Surrogate-model predictions

When vacancy-mediated Be diffusion in SnO2 (space group P42/mnm) (rutile, on Sn's site, paired with a vacancy of Sn, charge -6) is calculated with ML-estimated r2SCAN, the migration barrier is 1.92 eV.
When Nb interstitial with charge +1 in Ge (space group Fd-3m) (diamond-cubic) is calculated with ML-predicted r2SCAN, the kinetic barrier to long-range diffusion is 1.33 eV.
We ran ML-estimated r2SCAN on Ni substituting Ti and migrating via a Ti vacancy in TiC (rock-salt) and found that its long-range migration barrier is 4.59 eV.
We ran ML-estimated HSE06 on the interstitial Co atom carrying total charge 0 in ZnO (space group P63mc) (wurtzite) and found that its kinetic barrier to long-range diffusion is 0.47 eV.
We ran ML-estimated HSE06 on P_O with a neighbouring V_O in charge state +1 in θ-Al2O3 and found that its migration barrier is 2.88 eV.
We ran ML-r²SCAN on vanadium migration by the interstitial mechanism in InGaZnO4 (space group P2/m) (ordered crystalline, charge +2) and found that its migration barrier is 1.09 eV.
When vacancy-mediated W_Be (V_Be partner) [-2] in BeO (wurtzite) is calculated with estimated r2SCAN, the activation energy for migration is 2.58 eV.
We ran ML-r2SCAN on Mg substituting Si and migrating via a Si vacancy in CoSi2 (fluorite-type) and found that its migration barrier is 2.06 eV.
We ran ML-estimated HSE06 on N on interstitial sites with charge -1 in zinc-blende InP and found that its migration energy is 1.71 eV.
We ran surrogate r2SCAN on Fe in interstitial configuration [+1] in TiO2 (space group I41/amd) (anatase) and found that its energy barrier for diffusion (excluding formation) is 0.7 eV.
When diffusing C interstitials, q = +2 in Cu2O (cuprite) is calculated with ML-r2SCAN, the migration enthalpy is 0.96 eV.
When the 0 state of Sn_i in rock-salt MgO is calculated with ML-estimated r2SCAN, the migration barrier is 0.66 eV.
When interstitial Pd diffusion in WS2 (space group P63/mmc) (bulk 2H, charge +2) is calculated with estimated r2SCAN, the migration energy is 1.3 eV.
When mobile interstitial Ru [0] in rhombohedral YOF is calculated with ML-estimated HSE06, the migration barrier is 1.71 eV.
When Cd(Ge) diffusing via V(Ge) with charge -6 in GeO2 (rutile) is calculated with surrogate r2SCAN, the migration barrier is 2.51 eV.
We ran estimated HSE06 on Co(i) [0] in cubic BN and found that its migration barrier is 0.7 eV.
When C migration by the vacancy mechanism in GaP (space group F-43m) (zinc-blende, on P's site, paired with a vacancy of P, charge 0) is calculated with ML-r2SCAN, the migration barrier is 2.62 eV.
When diffusion of interstitial vanadium in AlN (space group P63mc) (wurtzite, q=+3) is calculated with ML-predicted DFT-r2SCAN, the migration barrier is 2.1 eV.
We ran ML-estimated r2SCAN on Cu_Y bound to a nearest-neighbour Y vacancy carrying total charge -5 in bixbyite Y2O3 and found that its migration barrier is 2.13 eV.
We ran ML-r2SCAN on the -1 state of interstitial Al atoms in C (space group Fd-3m) (diamond-cubic) and found that its migration energy is 2.64 eV.
We ran estimated r2SCAN on Co migration by the interstitial mechanism in SiC (space group F-43m) (3C, charge 0) and found that its diffusion barrier is 1.66 eV.
We ran ML-predicted r2SCAN on As_Zn–V_Zn pair [-1] in ZnS (space group F-43m) (zinc-blende) and found that its long-range migration barrier is 1.83 eV.
When S_Te + V_Te complex with charge +2 in zinc-blende ZnTe is calculated with ML-predicted r2SCAN, the long-range migration barrier is 1.41 eV.
When diffusing Fe interstitials, q = +2 in HfZrO4 (space group Pc) (ordered ferroelectric) is calculated with ML-r2SCAN, the migration barrier is 2.08 eV.
When substitutional Nb on the Cd sublattice diffusing with a Cd vacancy in charge state 0 in zinc-blende CdTe is calculated with ML-predicted r2SCAN, the migration barrier is 1.48 eV.
When mobile interstitial Fe in the +2 charge state in Y3Al5O12 (space group Ia-3d) (garnet) is calculated with estimated r2SCAN, the hopping barrier for long-range diffusion is 0.76 eV.
When mobile interstitial Fe [+4] in monoclinic ZrO2 is calculated with estimated r2SCAN, the migration barrier is 2.79 eV.
We ran estimated hybrid DFT (HSE06) on interstitial vanadium diffusion in zinc-blende BAs (space group F-43m) (+2 charge state) and found that its migration barrier is 2.85 eV.
When interstitial I atoms with charge -1 in zircon, ZrSiO4 is calculated with surrogate r2SCAN, the hopping barrier for long-range diffusion is 0.24 eV.
When Se migration by the interstitial mechanism in Ga2O3 (space group C2/m) (β-phase, charge -2) is calculated with surrogate r2SCAN, the migration barrier is 1.15 eV.